Surrogate-model predictions

According to ML-estimated HSE06, a Pt atom occupying a Si site next to a Fe atom at an interstitial site in silicon (remark: shallow levels aren't counted) has a transition level above valence band (0/-1) of 0.93 eV.
At the ML-estimated HSE06 level, the complex formed by a tellurium-for-phosphorus substitution and the vanadium interstitial in GaP (remark: shallow levels aren't counted) shows a transition level above valence band (+1/0) of 2.09 eV.
According to ML-predicted r2SCAN, the F_Te-V_Te pair in the +3 charge state in CdTe (zinc-blende) has a migration enthalpy of 1.14 eV.
According to ML-HSE06, the nearest-neighbour configuration of N at an interstitial site and Sb on the Si sublattice in 4H-SiC (remark: shallow levels aren't counted) has a transition level below conduction band (+1/0) of 1.83 eV.
At the ML-HSE06 level, migration of interstitial Si in HfO2 in P21/c (monoclinic, charge 0) shows an energy barrier for diffusion (excluding formation) of 2.25 eV.
According to ML-HSE06, a Cu_i interstitial beside N substituting for O in alpha-quartz SiO2 in P3221 has an equilibrium binding energy at the valence band's top of -0.63 eV.
At the ML-HSE06 level, a Cl interstitial beside interstitial Cl in diamond (C) shows a binding energy of the pair in charge state -1 of 1.97 eV.
According to ML-estimated HSE06, Nb occupying one Mo site directly beside Sc at a site normally held by Mo in 2H-MoS2 in P63/mmc has a neutral-state association energy of -0.14 eV.
At the surrogate HSE06 level, the N_O-O_i pair in monoclinic ZrO2 in P21/c (remark: shallow levels aren't counted) shows a position of the +5/+3 level above the VBM of 0.82 eV.
According to estimated HSE06, the Zn-on-Si substitution paired with one Na atom in place of a host Si atom at nearest-neighbour distance in β-Si3N4 in P63/m has a binding energy (positive if they attract) (between neutral defects) of 1.49 eV.
At the ML-HSE06 level, strontium substituting for indium paired with interstitial oxygen in crystalline InGaZnO4, with Ga and Zn ordered in rows shows a binding energy evaluated at the valence band's top of 0.77 eV.
At the ML-DFT-HSE06 level, P on Si's site next to interstitial vanadium (V, which isn't a vacancy) in Si2N2O in Cmc21 shows a complex binding energy for neutral pair from neutral constituents (energy cost of separating the pair) of 3.34 eV.
According to surrogate HSE06, Re substituting for Hf next to substitutional Ta on the Hf sublattice in Hf0.5Zr0.5O2 in hafnia's polar orthorhombic form, with Hf and Zr in alternate (001) planes has a binding energy (positive if they attract) (between neutral defects) of 0.43 eV.
At the estimated HSE06 level, the W_Al-V_O pair in θ-Al2O3 shows a binding energy in the neutral charge state of 1.39 eV.
At the estimated HSE06 level, F at a site normally held by Te with substitutional Mg on the Zn site as its nearest neighbour in zinc-blende ZnTe (remark: shallow levels aren't counted) shows a transition level below conduction band (+1/-1) of 0.72 eV.
According to estimated r2SCAN, Ge(i)(+2) in HfSiO4 (zircon-type) has a migration barrier of 0.66 eV.